Task: estimate the ML-r2SCAN+rVV10 result for CsNaSeF6 (space group #149).
Answer: bulk elastic modulus 26 GPa

Q: What does ML-r²SCAN give for SrHf2P2BrN (space group #14)?
A: The hole effective mass is 0.5 m₀.

Q: What does ML-HSE give for a-As39Se5Si26Te30 (remark: a learned potential made the glass)?
A: The predicted band gap Eg excluding band-tail states is 1.7 eV.

Q: What does ML-r²SCAN give for YSc2AlO6 (space group #156)?
A: The bulk elastic modulus is 184 GPa.